Machine-learning estimates, not calculations

Formula	Theory	Remark	Result
Zn(0001) on OsB2(110) (ruthenium diboride structure)	ML-estimated r²SCAN+rVV10	this method has passed no lab check, and failed one on pairs that react	work of interfacial separation per unit area 1.98 J/m^2
Cs(110) [Im-3m]/Pd2B(010) [Pnnm] interface	ML-estimated r²SCAN+rVV10	-	interface separation energy 1.21 J/m^2
Th(100) [Fm-3m]/AuZn(100) [Pm-3m] interface	ML-estimated r²SCAN+rVV10	-	interface separation energy 3.12 J/m^2
Pm-3m ScRh3(111) on C2/c Nb2O5(100)	ML-estimated r²SCAN+rVV10	this method failed a lab check: work of separation	interface separation energy 1.89 J/m^2